ML-r²SCAN with hybrid band edges predicts that amorphous Si0.7Zn0.3O1.03N0.44 on monolayer MoS2 (remark: a learned potential made the glass; this method failed a lab check) has a conduction-edge offset (barrier for electrons) of 1.95 eV.
ML-r²SCAN with hybrid band edges gives a-Ho2Ti2O7 on a Si substrate (remark: a learned potential made the glass; this method failed a lab check; 4f levels left out) a conduction-edge offset (barrier for electrons) of 0.78 eV.
ML-r²SCAN with hybrid band edges gives a-Mg0.8Ga0.2O1.1 on a single-layer WS2 substrate (remark: a learned potential made the glass; this method failed a lab check) a conduction-edge offset (barrier for electrons) of 2.15 eV.
ML-r²SCAN with hybrid band edges predicts that a-Hf0.6La0.4O1.8 on a GaAs substrate (remark: a learned potential made the glass; this method failed a lab check) has a conduction-edge offset (barrier for electrons) of 2.09 eV.
ML-r²SCAN with hybrid band edges gives amorphous Ta0.6Sc0.4O2.1 on GaP (remark: a learned potential made the glass; this method failed a lab check) a conduction-edge offset (barrier for electrons) of 0.98 eV.
ML-r²SCAN with hybrid band edges predicts that a-Tm0.9Ga0.1O1.5 on a Si substrate (remark: a learned potential made the glass; this method failed a lab check; 4f levels left out) has a conduction-edge offset (barrier for electrons) of 1.52 eV.
ML-r²SCAN with hybrid band edges gives a-P0.7Ta0.3O2.5 on a GaN substrate (remark: a learned potential made the glass; this method failed a lab check) a conduction-edge offset (barrier for electrons) of 2.87 eV.
ML-r²SCAN with hybrid band edges predicts that amorphous La0.9Y0.1O1.5 on SiGe3 (remark: a learned potential made the glass; this method failed a lab check) has a conduction-edge offset (barrier for electrons) of 2.44 eV.
ML-r²SCAN with hybrid band edges gives a-Nb0.9Nd0.1O2.4 on a single-layer WS2 substrate (remark: a learned potential made the glass; this method failed a lab check; 4f levels left out) a conduction-edge offset (barrier for electrons) of 0.12 eV.
ML-r²SCAN with hybrid band edges predicts that a-Pt0.6La0.4O1.8 on an InGaAs2 substrate (remark: a learned potential made the glass; this method failed a lab check) has a conduction-edge offset (barrier for electrons) of 1.97 eV.
ML-r²SCAN with hybrid band edges predicts that a-P0.6La0.4O2.1 on a 4H-SiC substrate (remark: a learned potential made the glass; this method failed a lab check) has a conduction-edge offset (barrier for electrons) of 3.23 eV.
ML-r²SCAN with hybrid band edges predicts that a-Zr0.6Hf0.4O2 on a 4H-SiC substrate (remark: a learned potential made the glass; this method failed a lab check) has a conduction-edge offset (barrier for electrons) of 0.50 eV.
ML-r²SCAN with hybrid band edges predicts that a-Be0.8Si0.2O1.2 on a 4H-SiC substrate (remark: a learned potential made the glass; this method failed a lab check) has a conduction-edge offset (barrier for electrons) of 2.21 eV.
ML-r²SCAN with hybrid band edges gives a-Be0.7Nb0.3O1.45 on a 4H-SiC substrate (remark: a learned potential made the glass; this method failed a lab check) a conduction-edge offset (barrier for electrons) of 0.17 eV.
ML-r²SCAN with hybrid band edges predicts that a-Ta0.7Si0.3O2.35 on a Ga2AsP substrate (remark: a learned potential made the glass; this method failed a lab check) has a conduction-edge offset (barrier for electrons) of 0.93 eV.
ML-r²SCAN with hybrid band edges predicts that a-Ti0.6Zn0.4O1.6 on a Si3Ge substrate (remark: a learned potential made the glass; this method failed a lab check) has a conduction-edge offset (barrier for electrons) of 0.66 eV.
ML-r²SCAN with hybrid band edges gives a-Ti0.6Ga0.4O1.8 on a 4H-SiC substrate (remark: a learned potential made the glass; this method failed a lab check) a conduction-edge offset (barrier for electrons) of -0.07 eV.
ML-r²SCAN with hybrid band edges gives a-Al0.6Y0.4O1.29N0.14 on an InGaAs2 substrate (remark: a learned potential made the glass; this method failed a lab check) a conduction-edge offset (barrier for electrons) of 2.78 eV.
ML-r²SCAN with hybrid band edges gives amorphous Y0.9Ga0.1O1.5 on GaSb (remark: a learned potential made the glass; this method failed a lab check) a conduction-edge offset (barrier for electrons) of 1.93 eV.
ML-r²SCAN with hybrid band edges predicts that a-Tb0.7Ta0.3O1.8 on a GaN substrate (remark: a learned potential made the glass; this method failed a lab check; 4f levels left out) has a conduction-edge offset (barrier for electrons) of 1.62 eV.
ML-r²SCAN with hybrid band edges predicts that amorphous Ta0.9B0.1O2.4 on 4H-SiC (remark: a learned potential made the glass; this method failed a lab check) has a conduction-edge offset (barrier for electrons) of 0.37 eV.
ML-r²SCAN with hybrid band edges gives a-Ti0.6Sr0.4O1.6 on a single-layer MoTe2 substrate (remark: a learned potential made the glass; this method failed a lab check) a conduction-edge offset (barrier for electrons) of 1.95 eV.
ML-r²SCAN with hybrid band edges predicts that a-Si0.9P0.1O2.05 on a Si substrate (remark: a learned potential made the glass; this method failed a lab check) has a conduction-edge offset (barrier for electrons) of 3.18 eV.
ML-r²SCAN with hybrid band edges predicts that a-BLaO3 on a single-layer MoS2 substrate (remark: a learned potential made the glass; this method failed a lab check) has a conduction-edge offset (barrier for electrons) of 3.71 eV.